1. amorphous Al65Ga35 oxide: ML-r²SCAN+rVV10 (remark: a learned potential made the glass) Young's modulus of elasticity 144 GPa
2. Pb3GeO5 (P21): ML-HSE06 estimated E_gap 3.39 eV
3. double-layer SiAs: ML-r²SCAN+rVV10 (remark: this method failed a lab check) work of adhesion (W_ad) 0.257 J m⁻²
4. h-BN monolayer supported on Sb(0001): ML-r²SCAN+rVV10 work of separation without relaxation 0.23 J m⁻²
5. CuMo/a-Al2O3: ML-r2SCAN (remark: a learned potential made the glass; this method failed a lab check) gate electrode EWF 3.97 eV
6. HfSnPb4O12 (P-3m1, trigonal): ML-r2SCAN static dielectric constant 19.1
7. tetragonal Cu2ZnGeSe4(001) grown on trigonal CaMg2As2(10-11), coincidence cell 2: ML-r²SCAN+rVV10 (remark: this method failed a lab check) ideal work of separation (W_sep) 0.78 J m⁻²
8. magnesium ferrite (Cmcm, orthorhombic), 300 K: ML-r²SCAN+U lattice thermal conductivity κ_pure of isotopically pure material 5.0 W/(m·K)
9. NpAu2Al3 (P2/m, monoclinic): ML-r2SCAN ħω_p 3.21 eV
10. Na2SiTe4 (P-1, triclinic): ML-r2SCAN high-frequency dielectric constant ε_∞ (r2SCAN) 6.99
11. (011)-oriented BaNaAlZn2W2O11 surface (P-1, triclinic), from the bulk band edges: ML-HSE06 valence band maximum below the vacuum level 7.24 eV
12. tetragonal Ni3P(110)/monoclinic BiVO4(11-1) contact: ML-r²SCAN+rVV10 with HSE06 band edges (remark: this method failed a lab check) electron injection barrier 0.78 eV
13. Sr8PdN4 (R-3m): ML-r²SCAN+rVV10 heat of formation -0.66 eV/atom
14. MnNiSiO4 (P21/c): ML-HSE06 high-frequency dielectric constant 3.41
15. lutetium orthotantalate (I41/a, tetragonal), O-site N (NO): ML-HSE06 (remark: further charges may be stable) charge-state transition level (+/0) referenced to the VBM 1.94 eV
16. C8H6Cl2CuN2 (P-1, triclinic): ML-r²SCAN+rVV10 hole effective mass m_p* 11.9 m_0